We used a machine-learned model to estimate what the named method would give for every value below; these are not calculations or measurements. Some random noise has been added.

The binding energy (positive if they attract) (between neutral defects) that ML-estimated DFT-HSE06 assigns to a substitutional N dopant complexed with vanadium at an interstitial site in diamond-cubic Ge is about 3.9 eV.
The ML-estimated DFT-HSE06 data give the interstitial detachment energy (cost of moving the added interstitial far from the cluster, all species neutral) for the complex formed when interstitial Fe joins a dopant-vacancy complex of composition Bi3V in diamond-cubic germanium (Fd-3m) as 0.9 eV.
The Eb (neutral pair from neutral constituents, positive means attraction) obtained with ML-estimated DFT-HSE06 for the Cr_{Si}-Li_{Ge} associate in zinc-blende Si₀.₅Ge₀.₅ (ordered alloy phase) is 2.3 eV.
System: the vanadium interstitial at the plane of contact between Cr₃Ge and Ge(111) (remark: an idealized interface); functional: ML-estimated DFT-r2SCAN; segregation energy (best interface site versus semiconductor bulk, negative values favour pile-up): -3.7 eV.
For As on O's site next to interstitial Cr in MgO (Fm-3m), the ML-estimated DFT-HSE06 E_bind for neutral defects (> 0 is attractive) is about 5.75 eV.
ML-estimated DFT-HSE06 predicts the association energy for neutral pair from neutral constituents (positive if bound) for Ti at an interstitial site adjacent to Pd at the B position in cubic boron arsenide (F$\bar{4}$3m, No. 216) to be about 1.5 eV.
Q: What is the ML-estimated DFT-HSE06 binding energy (positive if they attract) (between neutral defects) for substitutional Cd on the Ga site neighboring substitutional Au on the Ga site in beta-Ga2O3 (C2/m, no. 12)? A: 0.8 eV.
For reference, the ML-estimated DFT-r2SCAN interfacial work of separation for an overlayer of Ni(111) on rutile-type SnO₂(110) with 9.3 atoms/nm² of O at the buried interface (remark: not checked against measurements) is about 0.3 J m⁻².
At the ML-estimated DFT-r2SCAN level, the impurity-modified work of separation for the Cd(0001)/β-YF3-type YF₃(010) boundary decorated with an amount of C equivalent to 0.73 ML (remark: not checked against measurements) is 0.2 J m⁻².
We consider Cu at an interstitial site sitting between the Mo₃Si film and the Si(110) surface (remark: an idealized interface), for which the ML-estimated DFT-r2SCAN dopant segregation energy (positive if the dopant prefers the semiconductor interior to every interface site) is -1.7 eV.
Applied to Re on Ge's site next to interstitial vanadium in diamond-cubic Ge (Fd-3m), ML-estimated DFT-HSE06 gives the binding energy (positive if they attract) (between neutral defects) as 2.3 eV.
[ML-estimated DFT-HSE06] The binding energy of the complex (energy released on pairing) for neutral defects for a complex of Ba substituting for In and H substituting for As in CuAu-I ordered InGaAs$_{2}$ (No. 115, ordered alloy structure) is 1.64 eV.
What does ML-estimated DFT-HSE06 give for the binding energy E_b for neutral defects (isolated defects minus complex) of Cd_Ge–Ti_Ge in quartz-type germanium dioxide? about 0.8 eV.
ML-estimated DFT-HSE06 | a F substitutional on Te complexed with the Cr interstitial in zinc-blende CdTe (No. 216) | binding energy E_b for neutral defects (> 0 is attractive) | about 1.19 eV
The entry for a single W interstitial placed at the RhSi-on-Si(110) interface (remark: an idealized interface) records the ML-estimated DFT-r2SCAN interface segregation energy (referenced to the dopant inside the semiconductor, negative if the best interface site attracts it) as about -2.1 eV.
